Surrogate-model predictions

surrogate HSE06 run on wurtzite GaN, Ge occupying one Ga site paired with an extra O atom between lattice sites at nearest-neighbour distance finished: equilibrium binding energy at the conduction band's bottom = 0.89 eV
ML-estimated HSE06 run on Hf0.5Zr0.5O2 in hafnia's polar orthorhombic form, with Hf and Zr in alternate (001) planes, nearest-neighbour configuration of one Sc atom in place of a host Zr atom and Al at a site normally held by Hf (remark: shallow levels aren't counted) finished: distance of the 0/-2 level below the conduction band = 4.1 eV
estimated HSE06 run on zinc-blende InP, substitutional Sr on the In site adjacent to a single H interstitial finished: binding energy when E_F lies at the valence band's top = 0.7 eV
surrogate HSE06 run on monoclinic ZrO2 (space group P21/c), Mo at a site normally held by Zr as a nearest neighbour of the Hf_Zr substitutional defect finished: binding energy at E_F = mid-gap = 0.03 eV
ML-estimated HSE06 run on diamond-cubic Ge, nearest-neighbour pair of Sr occupying one Ge site and one P atom in place of a host Ge atom (remark: shallow levels aren't counted) finished: energy of the 0/-1 transition above the valence band top = 0.28 eV
ML-HSE06 run on 4H-SiC, extra, interstitial C atom next to a K atom at an interstitial site (remark: shallow levels aren't counted) finished: 0/-1 thermodynamic level (from VBM) = 2.17 eV
surrogate HSE06 run on cubic In2O3, Zr-on-In substitution paired with S substituting for O at nearest-neighbour distance finished: fixed-charge binding energy (q = +7) = -1.63 eV
ML-estimated HSE06 run on α-Al2O3, germanium at an aluminum site paired with tin replacing an aluminum atom (remark: shallow levels aren't counted) finished: transition level above valence band (-2/-4) = 7.93 eV
ML-estimated HSE06 run on tetragonal SrTiO3 (space group I4/mcm), complex of Be on the Sr site and a Zr_Ti substitution finished: binding energy (positive if they attract) (Be_Sr(0) + Zr_Ti(0) → Be_Sr–Zr_Ti(0)) = 0.05 eV
estimated HSE06 run on alpha-BeO, H_i-N_i complex (remark: shallow levels aren't counted) finished: location of ε(+3/+2) above the valence band edge = 0.35 eV
estimated HSE06 run on o-HfO2 (space group Pca21), Na_Hf-H_i pair (remark: shallow levels aren't counted) finished: -2/-4 level relative to the VBM = 4.59 eV
ML-estimated HSE06 run on β-Si3N4, nearest-neighbor pair of niobium substituting for silicon and carbon on the nitrogen site (remark: shallow levels aren't counted) finished: ε(-1/-2) referenced to the valence band edge = 5.02 eV
ML-estimated HSE06 run on C (space group Fd-3m), 1NN complex of the C vacancy with Ge substituting for C finished: binding energy (positive if they attract) (Ge_C(0) + v_C(-2) → Ge_C–v_C(-2)) = 8.46 eV
estimated HSE06 run on sinoite (Si2N2O), B_Si substitution next to a S_N substitution finished: neutral complex dissociation energy = 6.14 eV
surrogate HSE06 run on Y2O3 (space group Ia-3), interstitial Mn diffusion, bixbyite, charge +1 finished: migration enthalpy = 0.85 eV
ML-estimated HSE06 run on 2H-MoS2 (space group P63/mmc), substitutional B on the Mo site next to W occupying one Mo site finished: binding energy evaluated at the conduction band's bottom = -0.17 eV
ML-HSE06 run on zinc-blende GaSb, mobile interstitial I in the +1 charge state finished: migration barrier = 1.22 eV
surrogate HSE06 run on cubic GaAs, Fe on Ga's site next to Zr on Ga's site finished: complex binding energy with E_F at the valence band's top = 0.12 eV
estimated HSE06 run on rutile TiO2, substitutional F on the O sublattice beside B at a Ti site (remark: shallow levels aren't counted) finished: position of the +1/0 level above the VBM = 0.47 eV
ML-predicted HSE06 run on α-quartz SiO2, K interstitial beside substitutional F on the O sublattice finished: binding energy with the Fermi level at mid-gap = -0.8 eV
ML-HSE06 run on zinc-blende ZnSe, Ga_int [+3] finished: rate-limiting migration barrier = 1.26 eV
surrogate HSE06 run on hexagonal BN, complex of Zr substituting for B and Mg substituting for B at nearest-neighbour separation finished: binding energy, neutral complex from neutral partners = 3.51 eV
ML-estimated r2SCAN run on GaP, La_Ga–V_Ga complex carrying total charge -3, zinc-blende finished: migration energy = 2.46 eV
estimated HSE06 run on alpha-SnO, Ga replacing a Sn atom paired with La in place of one Sn atom finished: neutral complex dissociation energy = 0.82 eV
ML-predicted HSE06 run on wurtzite AlN, K_i-N_i pair finished: binding energy of the complex formed via K_i(+1) + N_i(-3) → K_i–N_i(-2) = 2.49 eV
surrogate HSE06 run on InGaZnO4 (space group P2/m), Fe_Ga substitution paired with Lu substituting for Zn, an ordered alloy finished: binding energy for E_F pinned at the valence band's top = -0.15 eV
surrogate r2SCAN run on La2O3 (space group P-3m1), Cd migration by the interstitial mechanism, hexagonal, charge +2 finished: migration barrier = 0.57 eV
ML-predicted HSE06 run on SiGe, ordered as zinc blende (the real alloy is random), single Zn atom replacing Si directly beside an extra C atom between lattice sites finished: binding energy (positive if they attract) (Zn_Si(-1) + C_i(0) → Zn_Si–C_i(-1)) = 0.97 eV
ML-estimated HSE06 run on wurtzite ZnO, Re_Zn-S_O complex finished: binding energy (positive if they attract) (Re_Zn(+2) + S_O(0) → Re_Zn–S_O(+2)) = 0.01 eV
surrogate HSE06 run on rhombohedral LaAlO3 (space group R-3c), Mn on La's site next to Sn on La's site finished: binding energy for Mn_La(-1) + Sn_La(+1) → Mn_La–Sn_La(0) = 0.3 eV
ML-estimated r2SCAN run on cuprite Cu2O, Br(i) in the -1 charge state finished: migration barrier = 0.22 eV
ML-predicted HSE06 run on hafnon, HfSiO4, N on the O sublattice as a nearest neighbour of the Zr_Hf substitutional defect finished: stabilization energy of the pair in N_O(-1) + Zr_Hf(0) → N_O–Zr_Hf(-1) = 0.12 eV